These calculated values have been blurred a little, so none is exact.

Property: migration barrier (in all three dimensions); system: interstitial Ge diffusion in zinc-blende ZnSe (q = 0); approximate hybrid DFT (HSE06) value: about 0.4 eV.
Modelling interstitial H next to interstitial O in InGaZnO4 (P2/m, an ordered alloy) with approximate DFT (r2SCAN), one finds that the metastable transition level above valence band (+1/0) is 1.1 eV.
What does approximate r2SCAN+rVV10 give for the work of separation of Fm-3m Cu(111) on Pbcm CaNb2O4(011) (remark: this method failed a lab check: work of separation)? about 1.75 J/m².
With exchange and correlation described by approximate DFT (r2SCAN), the top of the highest hop in which the guest moves for the N–vacancy pair moving on the P sublattice in zinc-blende gallium phosphide (q = +1) (remark: At the lowest form or the saddle a carrier is only weakly bound, and spreads over much of the supercell) is about 2.9 eV.
We consider As on Si's site next to B on C's site in 4H-SiC (P63mc), for which the approximate hybrid DFT (HSE06) binding energy (positive if they attract) (Fermi level at mid-gap) is 1.4 eV.
[approximate HSE06 + SOC] The electron barrier from the first layer into the second for the junction between InP and In0.6875Al0.3125As0.6875P0.3125, (001) orientation, at the in-plane lattice constant of InP is about 0.2 eV.
